Estimated by a model fitted to DFT

{"formula": "Pd(110) deposited on Cs2TeBr6(111)", "xc": "ML-predicted r2SCAN+rVV10", "remark": "this method failed a lab check: work of separation", "work of separation per unit area [J m⁻²]": 0.78}
{"formula": "P63/mmc NiAs(10-10) on I41/a CaZnF4(001)", "xc": "ML-predicted r2SCAN+rVV10", "remark": "this method failed a lab check: work of separation", "work of separation per unit area [J m⁻²]": 0.27}